* manganese(II) aluminate (P4122), 300 K: ML-r2SCAN+U isotopically pure lattice thermal conductivity 17.1 W/(m K)
* cubic LaSn3(100) covered by tetragonal Sr2Nb5O9(001): ML-r2SCAN+rVV10 (remark: this method failed a lab check) work of separation 1.35 J/m²